Learned estimates of DFT results for real and hypothetical materials (not calculations).

LiGaO₂ (#166), O vacancy (VO) by ML-HSE06 (remark: further charges may be stable) → transition level above valence band (0/-1) 5.43 eV